# Values estimated by a neural network for real and hypothetical materials

ML-r2SCAN meta-GGA run on GaSb(110)/ScRh3 interface finished: interfacial energy = -0.13 J m-2
ML-r2SCAN meta-GGA run on CdTe(001)/Zr interface finished: interfacial energy = -0.31 J m-2
ML-r2SCAN meta-GGA run on CdTe(110)/Ni3Sb interface finished: interfacial energy = 0.75 J m-2
ML-r2SCAN meta-GGA run on AlAs(110)/W interface finished: interfacial energy = 2.07 J m-2
ML-r2SCAN meta-GGA run on GaP(110)/Ni2Ga3 interface finished: interfacial energy = 1.20 J m-2
ML-r2SCAN meta-GGA run on ZnS(001)/ErH2 interface finished: interfacial energy = -1.07 J m-2
ML-r2SCAN meta-GGA run on c-BN(001)/PtSn interface finished: interfacial energy = 4.98 J m-2
ML-r2SCAN meta-GGA run on Pt2Te3 on α-Ga2O3(0001) finished: interfacial energy = 1.42 J m-2